Approximate values from a learned model (not first-principles results):

Sr3LaAl3TaO12 (Amm2, no. 38) by ML-r2SCAN → cohesive energy per atom 6.43 eV per atom
Sr3Be4Si4B4O21 (Pmn21) by ML-r2SCAN → cohesive energy per atom 6.45 eV per atom
Sr2BiSbS5 (Cmc21, no. 36) by ML-r²SCAN+rVV10 → cohesive energy per atom 4.01 eV per atom
Ni9ZnPd8 (P-31m, no. 162) by ML-r2SCAN → cohesive energy per atom 4.26 eV per atom
Cs2Zn2Si8O19 (P21/m, no. 11) by ML-r2SCAN → cohesive energy per atom 5.89 eV per atom
LaBiZn (Fmm2, no. 42) by ML-r2SCAN → cohesive energy per atom 3.35 eV per atom
Th3Ge2 (P4/mbm) by ML-r2SCAN → cohesive energy per atom 5.94 eV per atom
ZnBi2 (Pnnm, no. 58) by ML-r²SCAN+rVV10 → cohesive energy per atom 2.11 eV per atom
Sc2SbSiO2 (P-4m2) by ML-r2SCAN → cohesive energy per atom 5.76 eV per atom
NaPd4Si4 (I4/m, no. 87) by ML-r2SCAN → cohesive energy per atom 4.45 eV per atom
LiZr15CoSb9Rh (P4/nmm, no. 129) by ML-r2SCAN → cohesive energy per atom 5.21 eV per atom
CoRh2Zn (I-4m2, no. 119) by ML-r2SCAN → cohesive energy per atom 4.41 eV per atom
Dy6Y26B31 (Pm-3m, no. 221) by ML-r2SCAN → cohesive energy per atom 5.70 eV per atom
Sr3WO6 (tristrontium tungstate) (I41/a, no. 88) by ML-r²SCAN+rVV10 → cohesive energy per atom 6.21 eV per atom
Y3Ba4Ge (I4/mcm) by ML-r2SCAN → cohesive energy per atom 3.18 eV per atom
Si7O4Bi2 (P21) by ML-r2SCAN → cohesive energy per atom 5.07 eV per atom
K3La6Be2Al3Te17 (P-1) by ML-r2SCAN → cohesive energy per atom 4.01 eV per atom
MgTiPd2Pt8Au4 (I-42m, no. 121) by ML-r2SCAN → cohesive energy per atom 4.96 eV per atom
Hf2FeCoW2Al2 (P-4m2) by ML-r2SCAN → cohesive energy per atom 5.87 eV per atom
Y2Pd2Bi (P4/mbm) by ML-r2SCAN → cohesive energy per atom 4.65 eV per atom
Zr2Co2Ir2AuIn (P-4m2) by ML-r2SCAN → cohesive energy per atom 5.60 eV per atom
RbAu2In3 (P-3m1, no. 164) by ML-r2SCAN → cohesive energy per atom 2.76 eV per atom
Li6Yb3Mn2W4 (Pnnm, no. 58) by ML-r²SCAN+rVV10 → cohesive energy per atom 3.77 eV per atom
SrYb4O6 (Cmcm, no. 63) by ML-r2SCAN → cohesive energy per atom 5.82 eV per atom